Estimates, from a fitted model

Columns: ML-estimated lattice constant c [angstroms]; ML-estimated thermal conductivity [W/(m K)]; ML-estimated bulk modulus K [GPa]; ML-estimated melting point T_m [K]
tetragonal Al1 Ce1 Mn1 (P4/nmm, tetragonal): 5.9 3.2 58 1204
rhombohedral K1 O6 Ru1 Sr3 (R$\bar{3}$c, rhombohedral): 12.5 2.1 100 1824
R-3 Eu6WSe12: 9.7 1.0 56 1518
rhombohedral Ge$_{0.46}$Sn$_{0.54}$Sb$_2$Te$_4$ (R$\bar{3}$m, rhombohedral): 39.0 0.63 34 799
rhombohedral B4 Er1 Ga3 O12 (R32, rhombohedral): 7.9 4.8 180 1524
tetragonal Br1 Na2 O1 (P4$_3$2$_1$2, tetragonal): 11.3 1.9 28 879
tetragonal Al2 B2 Gd1 (I4/mmm, tetragonal): 8.5 27 120 1973
tetragonal Gd1 In3 Os1 (I4mm, tetragonal): 8.3 13 90 1490
rhombohedral Cl9 Cs3 Ho2 (R$\bar{3}$c, rhombohedral): 16.5 0.71 18 1133
hexagonal C4 F1 K3 La2 O12 (P6$_3$/mmc, hexagonal): 9.7 1.4 60 1246
hexagonal Mn$_3$Tb$_2$Ga$_{0.2}$Cu$_{8.8}$P$_7$ (P$\bar{6}$, hexagonal): 3.39 1.6 110 1345
hexagonal Nb$_{0.59}$Ta$_{0.41}$Se$_2$ (P6$_3$/mmc, hexagonal): 16.3 4.2 48 1597
rhombohedral Co2 Nd5 Te6 (R$\bar{3}$m, rhombohedral): 13.4 1.0 52 1610
tetragonal Ce1 K1 O2 (I4$_1$/amd, tetragonal): 12.5 3.0 76 2071
tetragonal Ag2 Pt1 S2 (I4$_1$/amd, tetragonal): 10.0 0.9 70 1066
tetragonal Ho1 K1 P2 (P4/nmm, tetragonal): 10.4 3.1 44 1414
rhombohedral Ba4 Ir3 Nb1 Rh12 (R$\bar{3}$m, rhombohedral): 17.8 12 140 1661
P63/mmc BaSb18O27: 10.8 1.6 32 995
rhombohedral F1 Lu1 O1 (R$\bar{3}$m, rhombohedral): 19.4 6.3 150 2402
P63 RbNd3GeSe7: 7.5 0.66 45 1419